* Zn3MoO6 (P-421m): ML-r²SCAN mean electron mass 1.14 electron masses
* Sr6YbScAl6O18 (R-3): ML-r²SCAN mean electron mass 48 electron masses
* B2Te5O13 (Fd-3): ML-r²SCAN+rVV10 mean electron mass 3.0 electron masses
* Lu6FeNb3O18 (P1): ML-r²SCAN+U mean electron mass 25.1 electron masses
* Bi2Hg3Mg3Ca2Te11 (I-42d): ML-r²SCAN mean electron mass 0.28 electron masses
* AgZrF5 (Immm): ML-r²SCAN mean electron mass 0.76 electron masses
* ScAgS2 (R3m): ML-r²SCAN mean electron mass 0.77 electron masses
* NbRb2O3F (I4mm): ML-r²SCAN mean electron mass 0.56 electron masses